Machine-learning estimates, not calculations

ML-estimated r²SCAN+rVV10 run on rhombohedral RbTmO2 (10-14) with an orthorhombic BaCu2Se2 (001) overlayer finished: work of separation = 0.93 J/m²